Every entry in this file is a machine-learned estimate of what the listed functional would return, not a calculated or measured result. Some random noise has been added.

For the segregation energy (negative when the best interface site is more stable than a site inside the semiconductor) for one Ta atom in an interstitial position at the IrSi/SiGe (001) interface (remark: an idealized interface), the ML-predicted DFT (r2SCAN) value is -2.53 eV.
The short answer is that the ML-predicted DFT (r2SCAN) interface segregation energy for one Ni atom in an interstitial position at the interface of Mg on Si (110) (remark: an idealized interface) is about -0.86 eV.
Within the ML-predicted DFT (r2SCAN) approximation, the segregation energy (best interface site versus semiconductor bulk, negative values favour pile-up) for the PdGa5/Si (001) heterointerface hosting an interstitial Pt atom (remark: an idealized interface) takes the value -2.8 eV.
The short answer is that the ML-predicted DFT (r2SCAN) interface segregation energy for an interface between Re (hcp) and Si (001) containing Fe at an interstitial site (remark: an idealized interface) is -2.2 eV.
Q: What is the ML-predicted DFT (r2SCAN) segregation energy (best interface site versus semiconductor bulk, negative values favour pile-up) for Ta on SiGe (110) with interstitial Pt at the interface (remark: an idealized interface)? A: about -2.9 eV.
Applied to C substituting for Ge at the Au/Ge (110) interface (remark: an idealized interface), ML-predicted DFT (r2SCAN) gives the segregation energy (negative when the best interface site is more stable than a site inside the semiconductor) as about -0.53 eV.
The table lists the ML-predicted DFT (r2SCAN) segregation energy per atom (most stable interface position minus a position inside the semiconductor) for a single Ag interstitial at the interface that Si (111) forms with Hf5Si3 (Mn5Si3 type) (remark: an idealized interface) as about -1.6 eV.
The ML-predicted DFT (r2SCAN) value of the segregation energy (minimum dopant energy over interface sites minus its energy within the semiconductor) for As occupying one Si site at the junction of Zr2Cu and Si (111) (remark: an idealized interface) is -0.90 eV.
